## B4N2SeS2 (space group C2/m)
ML-r2SCAN+rVV10 results
electron effective mass: 0.56 m_0

## tetragonal CrNb (space group P4/nmm)
ML-r²SCAN results
unscreened plasma frequency: 5.73 eV

## rhombohedral ordered Mg0.5Zn0.5Se (space group R-3m)
ML-r²SCAN results
electron effective mass: 0.262 m_0

## Fm-3m Ag(110) on top of Pnma GeS(100)
ML-r2SCAN+rVV10 with HSE06 band edges results
remark: this method failed a lab check
Schottky barrier to the conduction band: 0.66 eV

## rhombohedral Sr5Ca4MgTe10 (space group R3m)
ML-r2SCAN and r2SCAN+rVV10 results
εs: 11.9

## Mo (space group Im-3m), dilute Ta solute
ML-r²SCAN results
solution enthalpy referenced to the pure solute element: -0.67 eV

## ZrMnSi2 (space group Immm), neutral Mn vacancy, Mn-rich
ML-r²SCAN results
formation enthalpy: 2.05 eV

## orthorhombic Ca2CdTe3(001) surface (space group Pnma)
ML-r²SCAN results
specific surface energy: 0.36 J/m²

## P-1 Mg2V2O7(001)/I41/amd ThSiO4(110)
ML-r2SCAN+rVV10 with HSE06 band edges results
hole barrier from Mg2V2O7 into ThSiO4: -0.08 eV

## Sn0.125Ge0.875/Ge0.5625Si0.4375 heterostructure, (110) orientation, at the in-plane lattice constant of Si
ML-HSE06 + SOC results
remark: this method failed a lab check
hole barrier from Ge0.875Sn0.125 into Si0.4375Ge0.5625: 0.75 eV

## Ba4Ca6Te5W5O40 (space group P2/c)
ML-r²SCAN results
predicted VBM–CBM gap: 3.41 eV

## orthorhombic La4CoMg3 (space group Pmm2)
ML-r2SCAN+rVV10 results
modulus of rigidity (G): 13.4 GPa

## amorphous Sb51Y41Sc8 oxynitride with 5% N
an ML model of a learned potential results
dens.: 4.89 g/cm^3

## triclinic Mn5Fe3Sb4 (space group P-1)
ML-r²SCAN results
compression modulus: 72 GPa

## HfZrRuPtSnTe (space group Pmm2), neutral Ru vacancy, Ru-rich
ML-r²SCAN results
formation enthalpy: 2.72 eV

## monoclinic Sr14Ca12Zr7SeS39 (space group Pm)
ML-r²SCAN results
εs: 17.3

## glassy Ge0.24Si0.13S0.63
ML-HSE06 results
remark: a learned potential made the glass
predicted bandgap without tail states: 3.00 eV

## TlLaSnBr6 (space group P-31c)
ML-r2SCAN+rVV10 results
effective hole mass: 1.25 m_0

## β-In0.25Ga1.75O3/β-Al1.25Ga0.75O3 on β-Al0.25In0.25Ga1.5O3(010)
an ML model of a dielectric-dependent hybrid + SOC results
remark: this method failed a lab check
hole barrier from β-In0.25Ga1.75O3 into β-Al1.25Ga0.75O3: 0.02 eV

## cubic Sc2Ir21B6(111) surface (space group Fm-3m)
ML-BEEF-vdW, on RPBE's structures results
adsorption energy ΔE_O calculated with the BEEF-vdW functional: -0.21 eV

## monoclinic C10H12Br2O2 (space group C2/c), O vacancy hopping, ion charge: 1, path: the easiest
ML-r2SCAN+rVV10 on a learned potential's paths results
migration energy barrier: 1.09 eV

## glassy Nb0.12Sb0.05S0.83
ML-r2SCAN+rVV10 results
remark: a learned potential made the glass
elastic modulus (E): 15.1 GPa

## crystalline Nb3Ta on amorphous HfO2
ML-r²SCAN results
remark: a learned potential made the glass; this method failed a lab check
eWF: 3.76 eV

## Fe(110)/1L GaS junction
ML-r2SCAN+rVV10 with HSE06 band edges results
remark: this method failed a lab check
Schottky barrier to the conduction band: 0.74 eV